Approximate values from a learned model for real and hypothetical materials (not first-principles results):

Crystal & Symmetry & Theory & Remark & Electronic band gap at the r2SCAN level without SOC [eV] \\
\hline
orthorhombic BrO9PaSb6Se2 & Cmcm & ML-DFT-r2SCAN & - & 1.66 \\
orthorhombic CaH6K4 & Cmcm & ML-DFT-r2SCAN & - & 3.66 \\
monoclinic ordered Rb1.5Na0.5MgSn & Pm & ML-DFT-r2SCAN & - & 0.35 \\
monoclinic CeS4SrTl2 & P2/m & ML-DFT-r2SCAN & - & 0.48 \\
RbCuCdF6 & Pca21 & ML-DFT-r2SCAN & - & 1.77 \\
orthorhombic Ca2HfMgS5 & Cmc21 & ML-DFT-r2SCAN & - & 1.63 \\
triclinic C32H16Cl2N8Sn & P-1 & ML-DFT-r2SCAN & - & 0.94 \\
tetragonal CsErS2 & P4/nmm & ML-DFT-r2SCAN & 4f levels left out & 2.64 \\